compound & theory & remark & per-atom formation energy [eV atom⁻¹] \\
\hline
amorphous Sn75Te25 oxide & ML-r²SCAN+rVV10 & a learned potential made the glass & -1.6 \\